Surrogate-model predictions for real and hypothetical materials:

Fm-3m BaTe(100) on Cmcm Sr3Sn2O7(100) was studied in ML-r2SCAN+rVV10 with HSE06 band edges, where its valence band discontinuity ΔEv (positive if higher in BaTe) equals 2.15 eV. C2/c niobium pentoxide (100) grown on Fm3̄m lead selenide (100) was studied in ML-r2SCAN+rVV10 with HSE06 band edges, where its valence band discontinuity ΔEv (positive if higher in Nb₂O₅) equals -3.84 eV. Fm3̄m calcium sulfide (100) grown on P6₃/m silicon nitride (101̄0) was studied in ML-r2SCAN+rVV10 with HSE06 band edges, where its valence band discontinuity ΔEv (positive if higher in CaS) equals 0.29 eV. Within ML-r2SCAN+rVV10 with HSE06 band edges, Fm3̄m argon (100) grown on F4̄3m aluminum arsenide (111)A, fit 2 is found to have a valence band discontinuity ΔEv (positive if higher in Ar) of -6.04 eV. Pnma tin monosulfide (100) grown on Pnma distrontium silicide (001) was studied in ML-r2SCAN+rVV10 with HSE06 band edges, where its valence band discontinuity ΔEv (positive if higher in SnS) equals -0.77 eV. Within ML-r2SCAN+rVV10 with HSE06 band edges, P-3m1 CaZn2As2(10-11) on Fm-3m PbSe(110) is found to have a valence band discontinuity ΔEv (positive if higher in CaZn₂As₂) of 0.69 eV. P2₁/c SrBiO₃ (101̄) grown on F4̄3m ScPdSb (110) was studied in ML-r2SCAN+rVV10 with HSE06 band edges, where its valence band discontinuity ΔEv (positive if higher in SrBiO₃) equals -1.25 eV. Cmcm La₃TaO₇ (001) grown on F4̄3m gallium arsenide (110) was studied in ML-r2SCAN+rVV10 with HSE06 band edges, where its valence band discontinuity ΔEv (positive if higher in La₃TaO₇) equals -3.02 eV. Within ML-r2SCAN+rVV10 with HSE06 band edges, Pnma MoO3(100) on Pn-3m Cu2O(110), fit 2 is found to have a valence band discontinuity ΔEv (positive if higher in MoO₃) of -2.08 eV. Within ML-r2SCAN+rVV10 with HSE06 band edges, Pm3̄m strontium titanate (100) grown on P4̄m2 AlGaAs₂ (100) [zincblende (110)] is found to have a valence band discontinuity ΔEv (positive if higher in SrTiO₃) of -2.79 eV. F4̄3m beryllium selenide (110) grown on F4̄3m boron phosphide (100), fit 2 was studied in ML-r2SCAN+rVV10 with HSE06 band edges, where its valence band discontinuity ΔEv (positive if higher in BeSe) equals -1.12 eV. Fm3̄m argon (100) grown on P2₁2₁2₁ silver metasilicate (011) was studied in ML-r2SCAN+rVV10 with HSE06 band edges, where its valence band discontinuity ΔEv (positive if higher in Ar) equals -5.45 eV. Within ML-r2SCAN+rVV10 with HSE06 band edges, Pnma Sn2S3(001) on P-6m2 GaSe(0001), fit 2 is found to have a valence band discontinuity ΔEv (positive if higher in Sn₂S₃) of -0.01 eV. Fm-3m Li3Sb(110) on F-43m InP(111)A, fit 3 was studied in ML-r2SCAN+rVV10 with HSE06 band edges, where its valence band discontinuity ΔEv (positive if higher in Li₃Sb) equals 0.94 eV. Within ML-r2SCAN+rVV10 with HSE06 band edges, Fm3̄m lead selenide (100) grown on I4̄ zinc indium telluride (100) is found to have a valence band discontinuity ΔEv (positive if higher in PbSe) of 1.27 eV. Within ML-r2SCAN+rVV10 with HSE06 band edges, Pnnm ruthenium diarsenide (010) grown on F4̄3m gallium arsenide (111)B is found to have a valence band discontinuity ΔEv (positive if higher in RuAs₂) of -0.58 eV. Within ML-r2SCAN+rVV10 with HSE06 band edges, Pna2₁ cadmium diphosphide (100) grown on Fm3̄m argon (111) is found to have a valence band discontinuity ΔEv (positive if higher in CdP₂) of 6.16 eV. P3121 AlPO4(0001) on Immm CsS(011) was studied in ML-r2SCAN+rVV10 with HSE06 band edges, where its valence band discontinuity ΔEv (positive if higher in AlPO₄) equals -4.00 eV. Pmc2₁ ScAlN₂ (110) [wurtzite (10-10)] grown on Imma magnesium heptaboride (001), fit 2 was studied in ML-r2SCAN+rVV10 with HSE06 band edges, where its valence band discontinuity ΔEv (positive if higher in ScAlN₂) equals -1.46 eV. Within ML-r2SCAN+rVV10 with HSE06 band edges, Fm3̄m lead sulfide (110) grown on R3̄c alumina (011̄2) is found to have a valence band discontinuity ΔEv (positive if higher in PbS) of 3.28 eV. Within ML-r2SCAN+rVV10 with HSE06 band edges, Fm3̄m barium sulfide (100) grown on Cm ScAl₃N₄ (010) [wurtzite (11-20)], fit 2 is found to have a valence band discontinuity ΔEv (positive if higher in BaS) of 0.18 eV. I4/mmm Ca₂ZnN₂ (001) grown on Pnma LaAsTe (001) was studied in ML-r2SCAN+rVV10 with HSE06 band edges, where its valence band discontinuity ΔEv (positive if higher in Ca₂ZnN₂) equals -0.46 eV. R-3m Sr3P2O8(0001) on P42/mnm SnO2(101), fit 2 was studied in ML-r2SCAN+rVV10 with HSE06 band edges, where its valence band discontinuity ΔEv (positive if higher in Sr₃P₂O₈) equals 1.78 eV. Within ML-r2SCAN+rVV10 with HSE06 band edges, Pna2₁ magnesium germanium nitride (010) grown on Fm3̄m lead selenide (100), fit 2 is found to have a valence band discontinuity ΔEv (positive if higher in MgGeN₂) of -1.86 eV. Within ML-r2SCAN+rVV10 with HSE06 band edges, R-3m Bi2Se3(0001) on R-3c InF3(10-14) is found to have a valence band discontinuity ΔEv (positive if higher in Bi₂Se₃) of 4.35 eV. P42/mnm SnO2(100) on P-3m1 CaMg2As2(0001) was studied in ML-r2SCAN+rVV10 with HSE06 band edges, where its valence band discontinuity ΔEv (positive if higher in SnO₂) equals -3.24 eV. Within ML-r2SCAN+rVV10 with HSE06 band edges, F-43m CdSe(110) on Pna21 LiB3O5(100), fit 2 is found to have a valence band discontinuity ΔEv (positive if higher in CdSe) of 3.60 eV. Within ML-r2SCAN+rVV10 with HSE06 band edges, Pa3̄ SrN₂O₆ (111) grown on R3̄c aluminum fluoride (0001) is found to have a valence band discontinuity ΔEv (positive if higher in SrN₂O₆) of 2.49 eV. Within ML-r2SCAN+rVV10 with HSE06 band edges, Pm3̄m cesium auride (100) grown on Cmcm tin selenide (010) is found to have a valence band discontinuity ΔEv (positive if higher in CsAu) of -0.62 eV. F4̄3m lithium zinc phosphide (110) grown on I4̄ Cu₂ZnGeTe₄ (100) was studied in ML-r2SCAN+rVV10 with HSE06 band edges, where its valence band discontinuity ΔEv (positive if higher in LiZnP) equals -0.24 eV. Imm2 SrSi₆N₈ (010) grown on P6₃/mmc tungsten diselenide (0001) was studied in ML-r2SCAN+rVV10 with HSE06 band edges, where its valence band discontinuity ΔEv (positive if higher in SrSi₆N₈) equals -1.83 eV. P4̄m2 AlInP₂ (100) [zincblende (110)] grown on Pnma dicalcium silicide (001) was studied in ML-r2SCAN+rVV10 with HSE06 band edges, where its valence band discontinuity ΔEv (positive if higher in AlInP₂) equals -1.01 eV.